Estimates, from a fitted model

Columns: ML-estimated Debye temperature Θ_D [K]; ML-estimated thermal conductivity [W/(m K)]; ML-estimated shear modulus [GPa]
Zr3Fe3N (space group Fd-3m): 372, 3.88, 75
W2Zn (space group Pbcn): 361, 31.3, 113
Zn0.9Fe0.1Se (space group F-43m): 262, 3.98, 26.0
Lu0.7Sc0.3MnSi: 365, 3.47, 68
CeGa5Os: 299, 15.9, 58
KBeBi: 219, 6.3, 19.6
Mn3MoN: 469, 12.3, 102
Ti5Tl4O12: 285, 1.96, 29.3
GaPrTe4: 198, 1.03, 22.2
Fe0.7Co1.3 (space group Pm-3m): 453, 126, 79
TaNi2B2: 484, 25.7, 134
EuSn3Ir (space group I4mm): 199, 11.7, 31.3
YRhIn: 236, 15.6, 34.2
SrY2NiO5: 420, 2.83, 75
CuP4: 458, 6.1, 49.0
Eu2Co13Fe4 (space group Cmc2_1): 341, 19.2, 59